Values estimated by a neural network for materials that may not exist (not calculations):

Tm₃NbO₇ (Pnma, No. 62); ML-r2SCAN shifted to the HSE06 gap; direct-transition absorption onset at α = 1 × 10⁴ cm⁻¹: 4.83 eV
Na₄Zr₂TiO₄(SiO₃)₄ (C2/c, No. 15); ML-r2SCAN shifted to the HSE06 gap; long-wavelength refractive-index anisotropy: 0.062
ZnSc3GaAl2O10 (P2/m); ML-DFT (r2SCAN); density-of-states mass md* for holes: 5.2 mₑ
Cs₆Ba₂Zn₃Bi₆Se₄ (R3̄m, No. 166); ML-r2SCAN shifted to the HSE06 gap + SOC; long-wavelength refractive-index anisotropy: 0.57